Estimates from a network trained on simulations (not calculations):

ML-r2SCAN+rVV10 shifted to the HSE06 gap gives KCuCl2 (R-3m) a 589 nm refractive index of 1.59.